Output of a DFT surrogate for materials that may not exist (not first-principles results)

Crystal	Space group	Method	Electrical resistivity at 300 K [μΩ·cm]
MgAl4	R-3m, No. 166	ML-r2SCAN	4.16
rhenium dinitride	I-43m, No. 217	ML-r2SCAN	98
Ca5MoN5	Pbcm, No. 57	ML-r2SCAN	113
Pt2RhTe6	P-31m, No. 162	ML-PBEsol + spin-orbit coupling	25.7
FeNb4S8	P2, No. 3	ML-PBEsol + spin-orbit coupling	147
YHfZnGa3Al10	P3m1	ML-r2SCAN	17.5
Ca4Ho3Ni2Ru2C9	P-3m1, No. 164	ML-r2SCAN	81
InAg5Ir6Pd10	Cmmm, No. 65	ML-PBEsol	17.4
K3Ca11Mg6Sc	Imma, No. 74	ML-r2SCAN	47
Ca4Ni3C4N	C2/m, No. 12	ML-r2SCAN	57
MnCoIrAl	P4/nmm, No. 129	ML-r2SCAN	22.5
Ni2Au	I4/mcm, No. 140	ML-r2SCAN	6.1
YCu4Al8	I4/mmm, No. 139	ML-PBEsol	12.6
Mn9ZnCo3	R-3m, No. 166	ML-PBEsol	89
Pt3As4	P-4m2, No. 115	ML-r2SCAN	25.2
BaCuSn3	I4mm, No. 107	ML-r2SCAN	18.2